Estimated by a model fitted to DFT

Task: estimate the ML-r2SCAN+rVV10 result for P63/mmc Tc(10-10) on I41/amd YSi2(103).
Answer: work of separation 3.63 J/m²

Task: estimate the ML-r2SCAN+rVV10 result for Mo₂B(211) with a Ni₂Ge(001) overlayer.
Answer: work of separation 4.53 J/m²

Task: estimate the ML-r2SCAN+rVV10 result for zinc-blende BN(100) with a VB₂(101̄2) overlayer (remark: this method failed a lab check: work of separation).
Answer: work of separation 3.2 J/m²

Q: What does ML-r2SCAN+rVV10 give for PbSe(110) with a PbBrF(001) overlayer?
A: The work of separation is 0.33 J/m².

Q: What does ML-r2SCAN+rVV10 give for I4/mcm TiSb2(101) on P-4m2 HgCdTe2(112) [zincblende (110)] (remark: this method failed a lab check: work of separation)?
A: The work of separation is 0.81 J/m².

Q: What does ML-r2SCAN+rVV10 give for Fm-3m ThGe(100) on P-62m Pt2Ge(10-10)?
A: The work of separation is 2.99 J/m².

Q: What does ML-r2SCAN+rVV10 give for I4/mmm In(101) on I4/mmm Na2HgO2(001) (remark: this method failed a lab check: work of separation)?
A: The work of separation is 0.45 J/m².

Task: estimate the ML-r2SCAN+rVV10 result for Ce(111) on a FeSi-structured RhSi(001) substrate (remark: this method has passed no lab check, and failed one on pairs that react).
Answer: work of separation 3.08 J/m²